Machine-learning estimates, not calculations

ML-estimated r2SCAN+rVV10 run on Pm-3m LaSn3(100) on P2/c MgWO4(010) (remark: this method failed a lab check: work of separation) finished: work of separation = 1.1 J/m²
ML-estimated r2SCAN+rVV10 run on PdGe(011)/RbSmS₂(0001) interface (remark: this method failed a lab check: work of separation) finished: work of separation = 0.3 J/m²
ML-estimated r2SCAN+rVV10 run on Pm-3m ZrRu(100) on Fd-3m LaRu2(111) finished: work of separation = 3.2 J/m²
ML-estimated r2SCAN+rVV10 run on Hf₃Si₂(100)/La₂SiO₅(100) interface (remark: this method failed a lab check: work of separation) finished: work of separation = 1.7 J/m²
ML-estimated r2SCAN+rVV10 run on Mo₃Ge(110)/Cs₂SnCl₆(110) interface (remark: this method failed a lab check: work of separation) finished: work of separation = 1.4 J/m²
ML-estimated r2SCAN+rVV10 run on WSi₂(110)/Li₂Te(111) interface (remark: this method failed a lab check: work of separation) finished: work of separation = 1.1 J/m²
ML-estimated r2SCAN+rVV10 run on CrB₄(101)/Co₂MnGa(100) interface finished: work of separation = 4.6 J/m²
ML-estimated r2SCAN+rVV10 run on Bi(0001)/Na₂O(110) (antifluorite structure) (remark: this method failed a lab check: a work of adhesion's change between two substrates) finished: work of separation = 0.5 J/m²
ML-estimated r2SCAN+rVV10 run on Ni(100)/Ti₂AlN(0001) interface finished: work of separation = 5.5 J/m²
ML-estimated r2SCAN+rVV10 run on CoSn(10-10)/ZnGa₂S₄(100) interface (remark: this method failed a lab check: work of separation) finished: work of separation = 1.1 J/m²
ML-estimated r2SCAN+rVV10 run on MgAg(110)/Ti₂GaC(10-10) interface finished: work of separation = 1.5 J/m²
ML-estimated r2SCAN+rVV10 run on Ta₅Si₃(101)/Cu₂SnTe₃(121) interface finished: work of separation = 2.6 J/m²
ML-estimated r2SCAN+rVV10 run on V(110)/PdS(101) interface (remark: this method failed a lab check: work of separation) finished: work of separation = 3.8 J/m²
ML-estimated r2SCAN+rVV10 run on I41/amd Sn(110) on Fm-3m Co(110) finished: work of separation = 2.9 J/m²
ML-estimated r2SCAN+rVV10 run on YZn(100)/Hf₃Te₂(001) interface finished: work of separation = 1.6 J/m²
ML-estimated r2SCAN+rVV10 run on P-4m2 AlGaAs2(001) [zincblende (100)] on I-4 Cu2ZnSnS4(100) finished: work of separation = 1 J/m²
ML-estimated r2SCAN+rVV10 run on Mo₅Si₃(101)/ZrB₂(0001) interface finished: work of separation = 4.6 J/m²
ML-estimated r2SCAN+rVV10 run on LuMg(100)/LiTa₃O₈(010) interface (remark: this method failed a lab check: work of separation) finished: work of separation = 2.5 J/m²
ML-estimated r2SCAN+rVV10 run on P3121 GeO2(10-11) on P-43m Cu3VSe4(110) finished: work of separation = 0.7 J/m²
ML-estimated r2SCAN+rVV10 run on Au(100)/Fe₄N(100) interface finished: work of separation = 3.9 J/m²
ML-estimated r2SCAN+rVV10 run on TiAl(101)/YTaO₄(−111) (M′-fergusonite structure) (remark: this method failed a lab check: a work of adhesion's change between two substrates) finished: work of separation = 1.5 J/m²
ML-estimated r2SCAN+rVV10 run on Fm-3m PbF2(110) on Fd-3m ZnGa2O4(110) finished: work of separation = 1.1 J/m²
ML-estimated r2SCAN+rVV10 run on Pnma LaScO3(100) on P-43m Cu3NbS4(110) finished: work of separation = 1 J/m²
ML-estimated r2SCAN+rVV10 run on Im-3m W(100) on Pmn21 Cu2CdSiS4(110) (remark: this method failed a lab check: work of separation) finished: work of separation = 2.6 J/m²